1. Pt3AlO8 (R-3m, #166): ML-r²SCAN+rVV10 G 46.1 GPa
2. Co5Ir3Ru2W5 (C2/m, #12): ML-DFT (r2SCAN) G 149 GPa